## K9In3AuO10 [No. 1]
ML-HSE06 results
predicted VBM–CBM gap: 2.13 eV

## BaSbIrF8 [No. 139]
ML-DD-r²SCANH with spin-orbit coupling results
predicted VBM–CBM gap: 5.68 eV

## Bi3SiS7 [No. 173]
ML-HSE06 results
predicted VBM–CBM gap: 0.23 eV

## Na14GdTcSi4O20 [No. 82]
ML-HSE06 results
predicted VBM–CBM gap: 2.10 eV

## Ba4Ra8As6Se3 [No. 176]
ML-HSE06 results
predicted VBM–CBM gap: 1.32 eV

## Li2Ga2SnGeO8 [No. 13]
ML-HSE06 results
predicted VBM–CBM gap: 4.55 eV

## Ba4Te3 [No. 6]
ML-HSE06 results
predicted VBM–CBM gap: 0.00 eV

## CsTmS2 [No. 166]
ML-HSE06 results
remark: 4f levels left out
predicted VBM–CBM gap: 3.01 eV

## Lu2TeO6 [No. 136]
ML-HSE06 results
predicted VBM–CBM gap: 4.59 eV

## TeMoO6 [No. 38]
ML-G0W0 with spin-orbit coupling results
predicted VBM–CBM gap: 3.15 eV

## La3AgO5 [No. 12]
ML-HSE06 results
predicted VBM–CBM gap: 3.82 eV

## TlYSe4 [P4/nbm]
ML-GW (G0W0 from HSE06) results
predicted VBM–CBM gap: 1.30 eV

## Tl4Ru4O13 [No. 51]
ML-HSE06 results
predicted VBM–CBM gap: 0.00 eV

## BaHf4Te8 [No. 166]
ML-HSE06 results
predicted VBM–CBM gap: 0.00 eV

## SrTi2SnO6 [No. 225]
ML-HSE06 results
predicted VBM–CBM gap: 2.11 eV

## Be9Fe4Cu16Pd5Au6 [No. 165]
ML-HSE06 results
predicted VBM–CBM gap: 0.00 eV

## Al2(CO2)3 [No. 153]
ML-HSE06 results
predicted VBM–CBM gap: 4.59 eV

## YZrAsS5 [No. 62]
ML-DD-r²SCANH with spin-orbit coupling results
predicted VBM–CBM gap: 1.96 eV

## Ba7Ga4Ge9 [Fmm2]
ML-HSE06 results
predicted VBM–CBM gap: 0.00 eV

## PuTl5Fe3Te6S3 [Pmn21]
ML-HSE06 results
predicted VBM–CBM gap: 0.82 eV

## Se19H18O [C2]
ML-HSE06 results
predicted VBM–CBM gap: 2.57 eV

## Cs4V2O3(SeO4)4 [No. 2]
ML-HSE06 results
predicted VBM–CBM gap: 4.05 eV

## TlTaW2Te6 [No. 189]
ML-G0W0 with spin-orbit coupling results
predicted VBM–CBM gap: 0.96 eV

## Ni2Mn3Sn(PO4)6 [No. 1]
ML-HSE06 results
predicted VBM–CBM gap: 1.94 eV

## Bi3H3C7Cl4O16 [No. 12]
ML-DD-RSH-CAM results
predicted VBM–CBM gap: 5.54 eV

## LuCdAsSe [No. 5]
ML-HSE06 results
predicted VBM–CBM gap: 1.46 eV

## Ba2Sr2CaZn2 [No. 150]
ML-HSE06 results
predicted VBM–CBM gap: 0.00 eV

## K4In2O5 [No. 8]
ML-HSE06 results
predicted VBM–CBM gap: 2.98 eV

## CrCaTeI3 [P3m1]
ML-HSE06 results
predicted VBM–CBM gap: 1.20 eV

## La2SnGe2 [No. 127]
ML-HSE06 results
predicted VBM–CBM gap: 0.00 eV

## Ti3Si7O20 [No. 65]
ML-HSE06 results
predicted VBM–CBM gap: 4.24 eV

## Ca3Sc3Mn4In4Bi8 [No. 164]
ML-HSE06 results
predicted VBM–CBM gap: 0.00 eV